These calculated values have been blurred a little, so none is exact

approximate HSE06 gives a pair made of a substitutional phosphorus atom and a substitutional germanium atom in Si a pair binding energy for (Ge$_{Si}$–P$_{Si}$)$^{+1}$ formed from Ge$_{Si}^{0}$ + P$_{Si}^{+1}$ (positive if bound) of 0.14 eV. approximate HSE06 gives a pair made of a titanium dopant on a hafnium site and an indium dopant on a hafnium site in monoclinic HfO$_2$ (space group #14) a pair binding energy for neutral pair from neutral constituents (positive if bound) of -0.34 eV.